Estimates, from a fitted model

# ML-estimated elastic modulus [GPa]; ML-estimated total thermal conductivity [W/(m K)]; ML-estimated formation enthalpy [eV/atom]; ML-estimated bulk modulus [GPa]; ML-estimated volume per atom V₀ [Å³]
Ti₂CSe = 264 21.2 -1.21 170 13.4
V3B2.4O1.6 = 405 26.6 -1.44 260 8.8
Nb1.7Co1.3 = 228 8.1 -0.14 210 14.6
YbScV = 59 3.96 0.02 52 24
CeMg2Ge2 = 97 2.53 -0.61 63 22
Mg2Nb2O7 = 165 1.98 -2.97 130 12.1
Yb₀.₆₆₇Lu₀.₆₂₇Tm₀.₀₄Dy₀.₆₆₇Ge₂O₇ = 165 3.43 -2.90 150 13.1
Zr₀.₈Nb₀.₂C₀.₉₆₄ = 435 29.9 -1.01 230 12.7